| crystal | symmetry | case | theory | remark | result |
|---|---|---|---|---|---|
| LiFeV$_2$O$_7$ | Cc, no. 9 | - | ML-r²SCAN+U | - | estimated band gap E$_g$ 2.59 eV |
| Cs$_3$NpHf$_2$Se$_6$ | C2/m, no. 12 | - | ML-r²SCAN+rVV10 | - | ΔH$_f$ -1.58 eV atom⁻¹ |
| Ga(010) on CaF2(111) (fluorite structure) | - | - | ML-r²SCAN+rVV10 with HSE06 band edges | - | Schottky barrier to the conduction band 3.90 eV |
| KBr(001)/Pt(111) interface | - | - | ML-r²SCAN+rVV10 | this method failed a lab check | W$_{sep}$ 0.56 J m-2 |
| melt-quenched amorphous Ta$_{0.66}$Si$_{0.28}$Sr$_{0.06}$O$_{2.27}$ | - | - | ML-DFT (r2SCAN) | a learned potential made the glass | static relative permittivity ε$_r$ 12.6 |
| ZrSiTe/monolayer Bi$_2$Te$_3$ | - | - | ML-r²SCAN+rVV10 | - | work of separation without relaxation 0.27 J m-2 |
| Pd(100)/monolayer SnSe$_2$ | - | - | ML-r²SCAN+rVV10 with HSE06 band edges | this method failed a lab check | Schottky barrier to the conduction band 0.15 eV |
| junction between La$_{0.5}$Bi$_{0.5}$Lu$_{0.5}$Y$_{0.5}$O$_3$ and Bi$_{0.5}$La$_{0.5}$InO$_3$ on a (001) BaZrO$_3$ substrate | - | - | an ML model of a dielectric-dependent hybrid + SOC | this method failed a lab check | conduction band offset of the second layer with respect to the first layer -0.15 eV |
| Na$_2$Ba$_2$O$_3$ | R$\bar{3}$m, no. 166 | - | ML-r²SCAN+rVV10 | - | ΔH$_f$ -2.21 eV atom⁻¹ |
| Zn$_4$GaAl$_4$ | I4/mmm, no. 139 | single Ga ↔ Zn site swap, charge: 0 | ML-DFT (r2SCAN) | - | antisite pair formation energy (nearby sites) -0.09 eV |
| Sb$_2$Pd$_3$In$_2$ | R$\bar{3}$m, no. 166 | neutral missing indium atom, In-rich | ML-DFT (r2SCAN) | - | formation energy E$_f$ 1.39 eV |
| Ca2Zn7In | P-4m2 | (100) surface | ML-DFT (r2SCAN) | - | workfunction 3.86 eV |
| Cs2RhCl4F2 | C2/m, #12 | - | ML-r²SCAN+rVV10 | - | m$_h$ 5.5 m0 |
| LiSi$_2$NiB$_{12}$ | P1, no. 1 | - | ML-DFT (r2SCAN) | - | incompressibility 174 GPa |
| BiMoO$_4$Cl | Pca2$_1$, no. 29 | - | ML-hybrid DFT (HSE06) | - | estimated band gap E$_g$ 3.51 eV |
| Cs$_2$PdN$_2$ | P$\bar{3}$m1, no. 164 | - | ML-hybrid DFT (HSE06) | - | ε$_∞$ 4.96 |
| melt-quenched amorphous Te$_{0.63}$Ti$_{0.37}$O$_2$ | - | - | ML-DFT (r2SCAN) | a learned potential made the glass | static relative permittivity ε$_r$ 24.2 |
| CuMn(PO$_4$)$_2$ | C2/m, no. 12 | - | ML-r²SCAN+U and HSE06 | - | ε(0) 10.5 |
| TiP on Si(111), with segregated S | - | - | ML-r²SCAN with HSE06 band edges | this method failed a lab check | Schottky barrier to the conduction band 0.35 eV |
| monolayer BiOI on RhTe2 | - | - | ML-r²SCAN+rVV10 | - | work of separation without relaxation 0.24 J m-2 |
| Li3Sc(PO4)2 | C2/m | - | ML-hybrid DFT (HSE06) | - | estimated band gap E$_g$ 6.14 eV |
| Pd$_2$AlSe | I4/mmm, no. 139 | - | ML-DFT (r2SCAN) | - | shear elastic modulus 18.8 GPa |
| V$_7$Ir | I4/mmm, no. 139 | - | ML-DFT (r2SCAN) | - | incompressibility 227 GPa |
| Rb$_2$TlNp$_2$O$_7$ | I4/mmm, no. 139 | - | ML-DFT (r2SCAN) | - | ε$_∞$ 4.61 |
| Y$_4$RuPt$_3$ | P4/mmm, no. 123 | single Pt ↔ Y site swap, charge: 0 | ML-DFT (r2SCAN) | - | antisite pair formation energy (nearby sites) 3.70 eV |
| BaGaAlTe4 | P4/nbm | K on Ba's site | ML-hybrid DFT (HSE06) | further charges may be stable | (0/1-) acceptor level above the valence band 0.04 eV |
| In0.8125Ga0.1875As0.625P0.375/In0.25Al0.75As0.625Sb0.375 on InAs0.3125P0.6875(110) | - | - | ML-HSE06 + SOC | this method failed a lab check | valence band offset of the first layer with respect to the second layer -0.17 eV |
| EuNi$_9$Si$_2$ | I4$_1$/amd, no. 141 | - | ML-hybrid DFT (HSE06) | - | estimated band gap E$_g$ 0.00 eV |
| Rb2Np2S5 | Cmce | (120) surface | ML-r²SCAN+rVV10 | - | surface energy 0.56 J m-2 |
| Mg$_2$HgCdS$_4$ | I$\bar{4}$, no. 82 | - | ML-r²SCAN+rVV10 | - | estimated band gap E$_g$ 2.11 eV |
| HfV2C2 | R-3m | neutral Hf vacancy, Hf-rich | ML-DFT (r2SCAN) | - | formation energy E$_f$ 5.88 eV |
| a-Ca$_{0.7}$La$_{0.3}$O$_{1.15}$/4H-SiC gate stack | - | - | ML-r²SCAN with hybrid band edges | a learned potential made the glass; this method failed a lab check | conduction band offset (insulator relative to the semiconductor) -0.49 eV |